{"compound": "AlP0.25Sb0.75/In0.25Al0.75As0.5625Sb0.4375 on In0.75Al0.25As(001)", "method": "ML-HSE06 + spin-orbit coupling", "remark": "this method failed a lab check", "band offset CBM(In₀.₂₅Al₀.₇₅As₀.₅₆₂₅Sb₀.₄₃₇₅) − CBM(AlP₀.₂₅Sb₀.₇₅) [eV]": 0.12}
{"compound": "InAs0.25Sb0.75/In0.875Ga0.125As on AlSb(110)", "method": "ML-HSE06 + spin-orbit coupling", "remark": "this method failed a lab check", "band offset CBM(In₀.₈₇₅Ga₀.₁₂₅As) − CBM(InAs₀.₂₅Sb₀.₇₅) [eV]": -0.62}
{"compound": "junction between In₀.₁₂₅Ga₀.₈₇₅As₀.₁₈₇₅P₀.₈₁₂₅ and AlAs₁₋ₓPₓ (x = 0.125) on a (110) GaAs substrate", "method": "ML-HSE06 + spin-orbit coupling", "remark": "this method failed a lab check", "band offset CBM(AlAs₀.₈₇₅P₀.₁₂₅) − CBM(In₀.₁₂₅Ga₀.₈₇₅As₀.₁₈₇₅P₀.₈₁₂₅) [eV]": -0.12}
{"compound": "junction between In₀.₃₁₂₅Ga₀.₆₈₇₅As₀.₆₈₇₅P₀.₃₁₂₅ and In₀.₄₃₇₅Al₀.₅₆₂₅As₀.₁₈₇₅P₀.₈₁₂₅ on a (001) In₀.₂₅Al₀.₇₅As substrate", "method": "ML-HSE06 + spin-orbit coupling", "remark": "this method failed a lab check", "band offset CBM(In₀.₄₃₇₅Al₀.₅₆₂₅As₀.₁₈₇₅P₀.₈₁₂₅) − CBM(In₀.₃₁₂₅Ga₀.₆₈₇₅As₀.₆₈₇₅P₀.₃₁₂₅) [eV]": 0.36}
{"compound": "junction between GaAs and In₀.₃₇₅Al₀.₃₇₅Ga₀.₂₅P on a (110) GaAs substrate", "method": "ML-HSE06 + spin-orbit coupling", "remark": "this method failed a lab check", "band offset CBM(In₀.₃₇₅Al₀.₃₇₅Ga₀.₂₅P) − CBM(GaAs) [eV]": 0.20}
{"compound": "junction between In₀.₅₆₂₅Ga₀.₄₃₇₅As₀.₂₅P₀.₇₅ and InₓAl₁₋ₓAs (x = 0.875) on a (001) InAs₀.₆₂₅P₀.₃₇₅ substrate", "method": "ML-HSE06 + spin-orbit coupling", "remark": "this method failed a lab check", "band offset CBM(In₀.₈₇₅Al₀.₁₂₅As) − CBM(In₀.₅₆₂₅Ga₀.₄₃₇₅As₀.₂₅P₀.₇₅) [eV]": -0.26}
{"compound": "InP0.5Sb0.5/In0.875Ga0.125As on GaSb(110)", "method": "ML-HSE06 + spin-orbit coupling", "remark": "this method failed a lab check", "band offset CBM(In₀.₈₇₅Ga₀.₁₂₅As) − CBM(InP₀.₅Sb₀.₅) [eV]": -0.60}
{"compound": "ZnSe/Al0.75Ga0.25As0.625P0.375 on In0.625Al0.375P(001)", "method": "ML-HSE06 + spin-orbit coupling", "remark": "this method failed a lab check", "band offset CBM(Al₀.₇₅Ga₀.₂₅As₀.₆₂₅P₀.₃₇₅) − CBM(ZnSe) [eV]": 0.05}
{"compound": "junction between MgSe₁₋ₓTeₓ (x = 0.0625) and InₓAl₁₋ₓAs (x = 0.4375) on a (001) InP substrate", "method": "ML-HSE06 + spin-orbit coupling", "remark": "this method failed a lab check", "band offset CBM(In₀.₄₃₇₅Al₀.₅₆₂₅As) − CBM(MgSe₀.₉₃₇₅Te₀.₀₆₂₅) [eV]": -0.35}
{"compound": "junction between InₓGa₁₋ₓAs (x = 0.5625) and In₀.₀₆₂₅Al₀.₈₁₂₅Ga₀.₁₂₅As on a (001) InP substrate", "method": "ML-HSE06 + spin-orbit coupling", "remark": "this method failed a lab check", "band offset CBM(In₀.₀₆₂₅Al₀.₈₁₂₅Ga₀.₁₂₅As) − CBM(In₀.₅₆₂₅Ga₀.₄₃₇₅As) [eV]": 0.73}
{"compound": "junction between Hg₀.₅₆₂₅Mg₀.₄₃₇₅S₀.₆₂₅Se₀.₃₇₅ and In₀.₅₆₂₅Al₀.₄₃₇₅As₀.₆₈₇₅P₀.₃₁₂₅ on a (110) InP substrate", "method": "ML-HSE06 + spin-orbit coupling", "remark": "this method failed a lab check", "band offset CBM(In₀.₅₆₂₅Al₀.₄₃₇₅As₀.₆₈₇₅P₀.₃₁₂₅) − CBM(Hg₀.₅₆₂₅Mg₀.₄₃₇₅S₀.₆₂₅Se₀.₃₇₅) [eV]": 0.69}
{"compound": "junction between InAs₁₋ₓPₓ (x = 0.8125) and In₀.₁₈₇₅Al₀.₈₁₂₅As₀.₈₁₂₅P₀.₁₈₇₅ on a (001) GaAs substrate", "method": "ML-HSE06 + spin-orbit coupling", "remark": "this method failed a lab check", "band offset CBM(In₀.₁₈₇₅Al₀.₈₁₂₅As₀.₈₁₂₅P₀.₁₈₇₅) − CBM(InAs₀.₁₈₇₅P₀.₈₁₂₅) [eV]": 0.42}
{"compound": "junction between Si₀.₄₆₈₇₅Ge₀.₄₃₇₅Sn₀.₀₉₃₇₅ and Si₁₋ₓGeₓ (x = 0.125) on a (110) InAs₀.₁₂₅P₀.₈₇₅ substrate", "method": "ML-HSE06 + spin-orbit coupling", "remark": "this method failed a lab check", "band offset CBM(Si₀.₈₇₅Ge₀.₁₂₅) − CBM(Si₀.₄₆₈₇₅Ge₀.₄₃₇₅Sn₀.₀₉₃₇₅) [eV]": -0.17}
{"compound": "ZnS0.3125Se0.1875Te0.5/Al0.875Ga0.125As0.9375P0.0625 on AlAs(001)", "method": "ML-HSE06 + spin-orbit coupling", "remark": "this method failed a lab check", "band offset CBM(Al₀.₈₇₅Ga₀.₁₂₅As₀.₉₃₇₅P₀.₀₆₂₅) − CBM(ZnS₀.₃₁₂₅Se₀.₁₈₇₅Te₀.₅) [eV]": -0.12}
{"compound": "junction between In₀.₆₈₇₅Al₀.₃₁₂₅As₀.₅P₀.₅ and AlAs₁₋ₓSbₓ (x = 0.6875) on a (001) AlAs₀.₂₅Sb₀.₇₅ substrate", "method": "ML-HSE06 + spin-orbit coupling", "remark": "this method failed a lab check", "band offset CBM(AlAs₀.₃₁₂₅Sb₀.₆₈₇₅) − CBM(In₀.₆₈₇₅Al₀.₃₁₂₅As₀.₅P₀.₅) [eV]": 0.60}
{"compound": "junction between In₀.₉₃₇₅Ga₀.₀₆₂₅As₀.₅P₀.₄₃₇₅Sb₀.₀₆₂₅ and InAs on a (001) GaSb substrate", "method": "ML-HSE06 + spin-orbit coupling", "remark": "this method failed a lab check", "band offset CBM(InAs) − CBM(In₀.₉₃₇₅Ga₀.₀₆₂₅As₀.₅P₀.₄₃₇₅Sb₀.₀₆₂₅) [eV]": -0.19}